Learned estimates of DFT results for known or invented materials (not calculations):

Calculations on amorphous Fe79B12C9 with ML-DFT (r2SCAN) (remark: a learned potential made the glass; the modulus is about 15% above a fully relaxed glass's) yield a Young's modulus of 172 GPa.